# Properties predicted by machine learning (not simulated directly)

InKBr3 (space group P-3, No. 147) by ML-r²SCAN+rVV10 (remark: without LO-TO splitting) -> top optical phonon 228 cm-1